formula, space group, system, method, remark, result
amorphous 76.2HfO2·18SrO·5.8Ta2O5, -, -, ML-r2SCAN+rVV10, a learned potential made the glass, Young's modulus 120 GPa
Sr4GdO(BO3)3, "Cm, #8", "paired Sr-on-Gd and Gd-on-Sr antisites, charge: 0", ML-DFT-r2SCAN, -, energy to exchange two nearby atoms 0.74 eV
AlOs on amorphous ZrO2, -, -, ML-DFT-r2SCAN, a learned potential made the glass, unrelaxed work of separation 2.73 J/m²
C12H12CuN2O6S, C2/c, -, ML-DFT-r2SCAN, -, mean linear thermal expansion at 300 K 16.3 ppm/K
Mg3In3BiB2O12, "Pnma, #62", -, ML-r2SCAN+U+rVV10, -, mean electron effective mass 0.70 m_e
CuSc4Nb5O20, "P2/c, #13", -, ML-DFT-r2SCAN, -, formation energy -3.05 eV/atom
AgNiCoO4, "P2/c, #13", "neutral point defect v_Ni, Ni-rich growth conditions", ML-DFT-r2SCAN, -, formation energy 5.49 eV
amorphous Cu94Te6 oxide, -, -, ML-DFT-r2SCAN, a learned potential made the glass, static dielectric constant 13.8
F-43m GaN(110) on Pm-3m BaSnO3(110), -, -, ML-r2SCAN+rVV10 with HSE06 band edges, -, valence offset (film less substrate) 1.66 eV
single-layer MoS2/CoSi2(111) interface, -, -, ML-r2SCAN+rVV10, -, unrelaxed work of separation 0.37 J/m²
Pa-3 RuS2(100) on P42/mnm SnO2(100), -, -, ML-r2SCAN+rVV10 with HSE06 band edges, -, valence offset (film less substrate) 1.84 eV
Pt(111)/CaTiO3(001), -, -, ML-r2SCAN+rVV10 with HSE06 band edges, -, electron barrier 0.84 eV
CaIrF6, "P-31c, #163", evaluated at temperature T = 300 K, ML-r2SCAN+U, -, isotopically pure lattice thermal conductivity 1.77 W/(m K)
MgHgS2, "Pmc2_1, #26", -, ML-DFT-r2SCAN, without LO-TO splitting, highest zone-center phonon frequency 349 cm-1
bilayer PdAsSe, -, -, ML-r2SCAN+rVV10, this method failed a lab check, work of separation 0.461 J/m²
BaPdS2, "I4_1/amd, #141", "(101) surface, from the bulk band edges", ML-DFT-r2SCAN, -, ionization energy 3.90 eV